Surrogate-model predictions

## Bi(0001) on a LaGaO₃(100) substrate
surrogate r2SCAN+rVV10 results
remark: this method failed a lab check: a work of adhesion's change between two substrates
work of separation: 0.45 J/m²

## Pd₃Sn(100)/Sr₃V₂O₈(011̄2)
surrogate r2SCAN+rVV10 results
remark: this method failed a lab check: work of separation
work of separation: 0.86 J/m²

## Hf₅Al₃N(101̄1)/AlTaO₄(010)
surrogate r2SCAN+rVV10 results
remark: this method failed a lab check: work of separation
work of separation: 1.99 J/m²

## BaF₂(111)/Mg₃Sb₂(0001)
surrogate r2SCAN+rVV10 results
work of separation: 1.21 J/m²

## RbBr(110)/tetragonal PbTiO₃(100)
surrogate r2SCAN+rVV10 results
work of separation: 0.54 J/m²

## Ta₂Ni(110)/ZnPdF₆(0001)
surrogate r2SCAN+rVV10 results
remark: this method failed a lab check: work of separation
work of separation: 6.73 J/m²

## Nb₃Sn(111)/MgCl₂(0001)
surrogate r2SCAN+rVV10 results
remark: this method failed a lab check: work of separation
work of separation: 0.35 J/m²

## I4/mmm TiAl3(112) on P21/c LaTaO4(001)
surrogate r2SCAN+rVV10 results
remark: this method failed a lab check: work of separation
work of separation: 0.87 J/m²

## ZrCl₂(0001)/SrBiO₃(011)
surrogate r2SCAN+rVV10 results
work of separation: 0.2 J/m²

## LaB₆(111)/K₂Pt(111)
surrogate r2SCAN+rVV10 results
remark: this method failed a lab check: work of separation
work of separation: 0.8 J/m²

## ScGe(010)/Be(101̄1)
surrogate r2SCAN+rVV10 results
work of separation: 2.25 J/m²

## Os(101̄0)/Sb₂Se₃(101)
surrogate r2SCAN+rVV10 results
remark: this method failed a lab check: work of separation
work of separation: 1.99 J/m²

## C2/m CoGe(100) on R-3m YOF(01-12)
surrogate r2SCAN+rVV10 results
remark: this method failed a lab check: work of separation
work of separation: 0.85 J/m²

## P63/mmc YCuO2(10-10) on P-3m1 La2O3(0001)
surrogate r2SCAN+rVV10 results
work of separation: 1.45 J/m²

## Pm-3m LaZn(111) on I4/mmm TiAl3(001)
surrogate r2SCAN+rVV10 results
work of separation: 2.47 J/m²

## ZrW₂(111)/SnTe(111)
surrogate r2SCAN+rVV10 results
remark: this method failed a lab check: work of separation
work of separation: 2.7 J/m²

## NiSi(111)/MoC(101̄0)
surrogate r2SCAN+rVV10 results
work of separation: 3.78 J/m²

## HoRh(111)/Zr₅Al₃C(0001)
surrogate r2SCAN+rVV10 results
work of separation: 3.95 J/m²

## Fm-3m Li2S(110) on P21/c LaTaO4(100)
surrogate r2SCAN+rVV10 results
work of separation: 1.31 J/m²

## NiAl(110) on Zr-ended SrZrO3(101) (orthorhombic perovskite structure)
surrogate r2SCAN+rVV10 results
remark: this method failed a lab check: a work of adhesion's change between two substrates
work of separation: 1.39 J/m²

## R-3 ZnTiO3(0001) on Pnma SrCaGe(100)
surrogate r2SCAN+rVV10 results
work of separation: 2.16 J/m²

## PrN(100)/CoO(100)
surrogate r2SCAN+rVV10 results
work of separation: 1.11 J/m²

## Nb₂B₃(111)/NbC(100)
surrogate r2SCAN+rVV10 results
work of separation: 2.85 J/m²

## Ni₅Ge₃(110)/NiSi(001)
surrogate r2SCAN+rVV10 results
work of separation: 3.42 J/m²